Estimates for ideal, clean interfaces

a hexagonal Tc(0001)/rhombohedral Sr₂NI(10-14) stack was studied in ML-predicted r2SCAN+rVV10 (remark: this method failed a lab check: work of separation), where its interfacial work of separation equals 1.34 J m⁻².
a trigonal Ti₆O(0001)/rhombohedral Sb(0001) stack was studied in ML-predicted r2SCAN+rVV10, where its interfacial work of separation equals 1.95 J m⁻².
a Pt(111) coating on B-terminated YB₂(0001) (aluminium diboride type) was studied in ML-predicted r2SCAN+rVV10 (remark: this method has passed no lab check, and failed one on pairs that react), where its interfacial work of separation equals 5 J m⁻².
Within ML-predicted r2SCAN+rVV10, a tetragonal CuInS₂(110)/cubic CdTe(110) stack is found to have an interfacial work of separation of 0.37 J m⁻².
a hexagonal Ru(0001)/hexagonal SrPd₅(0001) stack was studied in ML-predicted r2SCAN+rVV10, where its interfacial work of separation equals 4.27 J m⁻².
Within ML-predicted r2SCAN+rVV10, an Al(001) coating on HfO₂(110) (polar orthorhombic hafnia structure) (remark: this method failed a lab check: a work of adhesion's change between two substrates) is found to have an interfacial work of separation of 1.58 J m⁻².
Within ML-predicted r2SCAN+rVV10, Nb(110) on Ta-ended TaN(10−11) (tungsten carbide structure) (remark: this method has passed no lab check, and failed one on pairs that react) is found to have an interfacial work of separation of 4.58 J m⁻².
Within ML-predicted r2SCAN+rVV10, a PbFCl-type BaHCl(001)/orthorhombic AgCu₂PS₄(010) stack is found to have an interfacial work of separation of 0.32 J m⁻².
a CsCl-type HoHg(111)/monoclinic SrBi₂O₄(100) stack was studied in ML-predicted r2SCAN+rVV10 (remark: this method failed a lab check: work of separation), where its interfacial work of separation equals 1.61 J m⁻².
a tetragonal PdHg(110)/tetragonal TiAl₃(001) stack was studied in ML-predicted r2SCAN+rVV10, where its interfacial work of separation equals 2.82 J m⁻².
Within ML-predicted r2SCAN+rVV10, P63/mmc Ti(10-11) on Pm-3m TbMg(100) is found to have an interfacial work of separation of 2.8 J m⁻².
a MAX-phase Ti₂GaN(0001)/hexagonal La(0001) stack was studied in ML-predicted r2SCAN+rVV10, where its interfacial work of separation equals 2.83 J m⁻².
a cubic PbS(100)/rhombohedral GeTe(11-20) stack was studied in ML-predicted r2SCAN+rVV10, where its interfacial work of separation equals 0.38 J m⁻².
a trigonal SrMg₂As₂(0001)/cubic GaP(100) stack was studied in ML-predicted r2SCAN+rVV10, where its interfacial work of separation equals 1.22 J m⁻².
Within ML-predicted r2SCAN+rVV10, a cubic ZrRh₃(110)/monoclinic XeF₄(10-2) stack (remark: this method failed a lab check: work of separation) is found to have an interfacial work of separation of 6.74 J m⁻².
an orthorhombic Pd₃S(001)/rock-salt ThP(100) stack was studied in ML-predicted r2SCAN+rVV10, where its interfacial work of separation equals 2.48 J m⁻².
a fcc Cu(100)/anti-ThCr2Si2-type Gd₂BiO₂(001) stack was studied in ML-predicted r2SCAN+rVV10, where its interfacial work of separation equals 2.41 J m⁻².
a Zn(0001) coating on Ti₂N(111) (anti-rutile type) was studied in ML-predicted r2SCAN+rVV10 (remark: this method has passed no lab check, and failed one on pairs that react), where its interfacial work of separation equals 2.02 J m⁻².
Within ML-predicted r2SCAN+rVV10, a MAX-phase Zr₂InN(0001)/cubic RuAl(111) stack is found to have an interfacial work of separation of 4.89 J m⁻².
Within ML-predicted r2SCAN+rVV10, a RuAl(110) coating on SnO2-terminated BaSnO₃(001) (cubic perovskite type) (remark: this method failed a lab check: a work of adhesion's change between two substrates) is found to have an interfacial work of separation of 2.18 J m⁻².
Within ML-predicted r2SCAN+rVV10, I-42m Cu2CdGeSe4(001) on Cmc21 Sr2Nb2O7(010) is found to have an interfacial work of separation of 0.46 J m⁻².
Y(0001) on Mo-ended MoB2(0001) (rhombohedral MoB2 structure) was studied in ML-predicted r2SCAN+rVV10 (remark: this method has passed no lab check, and failed one on pairs that react), where its interfacial work of separation equals 3.25 J m⁻².
a tetragonal WSi₂(110)/tetragonal TaAs(103) stack was studied in ML-predicted r2SCAN+rVV10, where its interfacial work of separation equals 2.47 J m⁻².
an orthorhombic ZrTe₅(010)/antifluorite Na₂O(111) stack was studied in ML-predicted r2SCAN+rVV10 (remark: this method failed a lab check: work of separation), where its interfacial work of separation equals 0.27 J m⁻².